Machine-learning estimates, not calculations

tetragonal Ti4O5(100)/β′-TaRu(101) interface / surrogate r²SCAN+rVV10 / separation work 3.16 J/m^2
cubic SrZrO3(100)/monoclinic Ba2ZnO3(001) interface / surrogate r²SCAN+rVV10 / separation work 1.62 J/m^2
C2/c Ta6S(100) on R32 Ga7Te10(01-12) / surrogate r²SCAN+rVV10 (remark: this method failed a lab check: work of separation) / separation work 2.13 J/m^2
Pnma YScO3(100) on Fm-3m HgF2(110) / surrogate r²SCAN+rVV10 / separation work 2.2 J/m^2
P21/c Pt5Se4(001) on P-62m Pd2Si(10-10) / surrogate r²SCAN+rVV10 / separation work 2.03 J/m^2
fcc Al(111)/antifluorite Na2Te(111) interface / surrogate r²SCAN+rVV10 (remark: this method failed a lab check: work of separation) / separation work 0.34 J/m^2
orthorhombic PtGe2(010)/cubic Ir(100) interface / surrogate r²SCAN+rVV10 / separation work 3.81 J/m^2
tetragonal Rb2HgO2(001)/tetragonal BaTiO3(100) interface / surrogate r²SCAN+rVV10 / separation work 1.6 J/m^2
NaTl-type LiGa(111)/cubic CdS(111)B interface / surrogate r²SCAN+rVV10 (remark: this method failed a lab check: work of separation) / separation work 1.23 J/m^2
cubic Ir(100)/sillenite Bi12SiO20(100) interface / surrogate r²SCAN+rVV10 (remark: this method failed a lab check: work of separation) / separation work 1.87 J/m^2
P4/mmm FePt(100) on Fd-3m LaRh2(111) / surrogate r²SCAN+rVV10 / separation work 3.08 J/m^2
hexagonal Mg(0001)/TiSi2(010) [Fddd] interface / surrogate r²SCAN+rVV10 / separation work 1.69 J/m^2